Machine-learning estimates for possibly hypothetical materials:

Task: estimate the ML-DFT (r2SCAN) result for MnFeBe2 [P-1, #2] (remark: probably metallic, and in good metals electrons carry most of the heat).
Answer: minimum lattice thermal conductivity κ_min 1.95 W m⁻¹ K⁻¹

Task: estimate the ML-DFT (r2SCAN) result for Rb2Ti(IO3)6 [R-3] (at 300 K).
Answer: lattice thermal conductivity 1.27 W m⁻¹ K⁻¹